# Learned estimates of DFT results for materials that may not exist (not first-principles results)

Formula & Space group & System & Method & Remark & Result \\
\hline
Ga0.8125Al0.1875As/In0.6875Al0.3125As0.4375Sb0.5625 heterostructure grown on GaAs(001) & - & - & ML-HSE06 + spin-orbit coupling & this method failed a lab check & conduction-band offset (second layer minus the first layer) -0.23 eV \\
NiB(010)/InNbO4(110) interface & - & - & ML-r2SCAN+rVV10 & this method failed a lab check & interface separation energy 1.08 J/m2 \\
Ge3SeO2 & No. 156 & - & ML-r2SCAN, over all directions & - & electron effective mass 0.44 m₀ \\
zinc metagermanate & No. 161 & In(Zn) & ML-HSE06 & further charges may be stable & (+1/0) donor level above the valence band 3.68 eV \\